Crystal, Symmetry, System, Functional, Remark, Result
tetragonal Pd2CuTh2Ba2, P4/mnc, -, ML-r2SCAN+rVV10, -, heat of formation -0.34 eV/atom
tetragonal HgMn2As2, I4/mmm, -, ML-r2SCAN, -, rigidity modulus 13.6 GPa
fcc platinum, -, dilute Al solute, ML-r2SCAN, -, solution energy referenced to the solute's elemental chemical potential -2.96 eV
tetragonal ZnCu4Si, I4_1/amd, -, ML-PBEsol, -, bulk modulus K 151 GPa
monoclinic La4SiAsTe2, P2/m, -, ML-r2SCAN+rVV10, -, heat of formation -1.65 eV/atom
orthorhombic SnMgCu2Se2S2, Pmn2_1, (010) slab, ML-r2SCAN+rVV10, -, ionization energy 5.20 eV
51SrO·42TeO2·7MgO glass, -, -, ML-HSE06, a learned potential made the glass, predicted bandgap energy with band tails included 3.91 eV
Ta(110) on LiF(001) (rock salt structure), -, -, ML-r2SCAN+rVV10 with HSE06 band edges, -, φ_Bn 5.02 eV
orthorhombic MnMg14SrO16, Pmmm, at 300 K, ML-r2SCAN, -, lattice contribution to thermal conductivity in the isotopically pure limit 7.9 W m-1 K-1
rhombohedral iron monostannide (FeSn), R-3m, (02-21) slab, ML-RPBE, -, hydrogen adsorption energy calculated with the RPBE functional -0.39 eV
β-Ga2O3(100) covered by MgAg, -, -, ML-r2SCAN, -, interfacial energy per unit area (γ_int) -3.02 J/m^2
LaYMg2, Fddd, (001) surface, ML-r2SCAN, -, surface energy σ 0.91 J/m^2
monoclinic RhAl3S6, Pm, -, ML-r2SCAN, -, bulk modulus K 38.8 GPa
c-BN(001) covered by Ta2Ni, -, -, ML-r2SCAN with HSE06 band edges, this method failed a lab check, φ_Bn 3.17 eV
tetragonal Mo12Sn, I4/mmm, -, ML-r2SCAN, -, unscreened plasma frequency 4.50 eV
trigonal Zr19C16As4, P-3m1, -, ML-r2SCAN+rVV10, -, bulk modulus K 200 GPa
monoclinic Cu4CoMn3O8, P2_1/c, -, ML-r2SCAN+U, -, bulk modulus K 147 GPa
Rh(111) on SnO2(110) (rutile structure), -, -, ML-r2SCAN+rVV10 with HSE06 band edges, -, φ_Bn 0.17 eV
monoclinic ZnLiCoSiSe4, Pc, (010) slab, ML-r2SCAN, -, ionization energy 5.38 eV
tetragonal GaAgBa2O4, P4/mmm, -, ML-r2SCAN, -, electronic part of the relative permittivity (ε_el) 4.36
orthorhombic Fr4P2MnCl12, Cmmm, -, ML-r2SCAN+U+rVV10 and HSE06, -, electronic part of the relative permittivity (ε_el) 3.35
monoclinic SnV2MgOF7, C2/m, -, ML-r2SCAN+U and HSE06, -, ε(0) 13.7
SiGe–a-Dy0.6Pr0.4O1.5 interface, -, -, ML-r2SCAN with hybrid band edges, a learned potential made the glass; this method failed a lab check; 4f levels left out, electron barrier height 1.96 eV
trigonal Ga9Sb7Se9, P3m1, -, ML-r2SCAN+D4, -, predicted bandgap energy 0.49 eV
W71Fe16P13 glass, -, -, ML-r2SCAN, a learned potential made the glass, dens. 16.04 g/cm^3
orthorhombic Y2LiCsS4, Cmcm, (130) slab, ML-r2SCAN+rVV10, -, ionization energy 4.95 eV
tetragonal ScLaCa2P3, I4mm, -, ML-r2SCAN, -, unscreened plasma frequency 1.80 eV
PbBrF(001)/Fe2O3(10-11) interface, -, -, ML-r2SCAN+rVV10, this method failed a lab check, separation work 0.46 J/m^2
monoclinic W2MoSn4TiTh5, C2/m, (111) slab, ML-r2SCAN, -, work function Φ 3.43 eV
monoclinic NbTiGa2O3N3, P2_1, (100) slab, ML-r2SCAN, -, ionization energy 6.48 eV
YNi4W, I4/mmm, -, ML-r2SCAN, -, rigidity modulus 75 GPa
Bi2GaAsTe6, P3m1, (11-20) surface, ML-r2SCAN+rVV10, -, surface energy σ 0.47 J/m^2